## CsKSnBi in Pbcm, no. 57
ML-r2SCAN+rVV10 results
unscreened free-electron (Drude) plasma energy: 1.9 eV

## Mg15In3Ge4As8 in Amm2, no. 38
ML-DFT-r2SCAN results
unscreened free-electron (Drude) plasma energy: 2.0 eV